Calculated results with some random noise added

4H-SiC, P on Si's site next to a vacancy of Si
functional: approximate HSE06
remark: P_Si–v_Si can rearrange into a lower defect; v_Si can rearrange into a lower defect
binding energy for P_Si(+1) + v_Si(-1) → P_Si–v_Si(0): 0.37 eV

c-Si, complex of Te on the Si sublattice and As substituting for Si at nearest-neighbour separation
functional: approximate HSE06
+2/+1 ionization level above the VBM: 0.53 eV

α-quartz SiO2, carbon atom occupying an oxygen site next to a vacant oxygen site
functional: approximate HSE06
remark: C_O–v_O(+1) has rearranged away from the named sites
pair binding energy at total charge +1: 3.34 eV

HfO2, interstitial Ta in the +5 charge state, monoclinic
functional: approximate HSE06
energy barrier for diffusion (excluding formation) (along [1 0 1]): 2.11 eV

wurtzite GaN, Be substituting for Ga next to a Ga vacancy
functional: approximate HSE06
remark: Be_Ga–v_Ga can rearrange into a lower defect
pair binding energy at total charge -3: -0.86 eV

monoclinic ZrO2, O vacancy beside Y on the Zr site
functional: approximate HSE06
remark: at or just beyond a band edge in HSE06
position of the -1/-2 level above the VBM: 5.35 eV

corundum (Al2O3), Mg on Al's site next to Ti on Al's site
functional: approximate HSE06
energy lowering upon pairing, Mg_Al(-1) + Ti_Al(-1) → Mg_Al–Ti_Al(-2): -1.01 eV

Hf0.5Zr0.5O2 in hafnia's polar orthorhombic form, with Hf and Zr in alternate (001) planes, F on the O site paired with the Zr vacancy
functional: approximate HSE06
remark: the host may rearrange around F_O–v_Zr(0); F_O–v_Zr can rearrange into a lower defect; v_Zr(0) can rearrange into a lower defect; the host may rearrange around v_Zr(0); v_Zr can rearrange into a lower defect
binding energy of the neutral pair: 5.14 eV

bixbyite In2O3 (Ia-3), C_O-W_In pair
functional: approximate HSE06
remark: C_O–W_In(+6) has rearranged away from the named sites; the host may rearrange around C_O–W_In(+6); C_O–W_In(+6) may not be converged; the host may rearrange around C_O(+4); a level of C_O–W_In may be missing
binding energy (positive if they attract) (C_O(+4) + W_In(+3) + e⁻ → C_O–W_In(+6)): -2.44 eV

β-Ga2O3, Be substituting for Ga paired with a Mg atom occupying a Ga site
functional: approximate HSE06
binding energy for E_F pinned at the conduction band's bottom: -0.41 eV

diamond (C), B_C-Mg_C pair
functional: approximate HSE06
transition level above valence band (+1/0): 1.08 eV

diamond-cubic Ge (Fd-3m), Ga on Ge's site next to S on Ge's site
functional: approximate HSE06
E_B (neutral): 1.02 eV